ML-r2SCAN+rVV10 with HSE06 band edges gives Pd (111) on Ta3N5 (110) a Schottky barrier to the conduction band of 0.8 eV. ML-r2SCAN+rVV10 with HSE06 band edges gives Tl (0001) on Sr2TiO4 (001) a Schottky barrier to the conduction band of 0.9 eV. ML-r2SCAN+rVV10 with HSE06 band edges gives Ce(111) on C(110) (diamond structure) a Schottky barrier to the conduction band of 4.1 eV. ML-r2SCAN+rVV10 with HSE06 band edges predicts that Bi(0001) on SiO2(001) (α-cristobalite structure) has a Schottky barrier to the conduction band of 3.0 eV.